Estimates for ideal, clean interfaces

estimated r2SCAN+rVV10 gives Pnma MoO3(100) on Pnma YF3(010) an ideal work of separation (W_sep) of 0.2 J m⁻².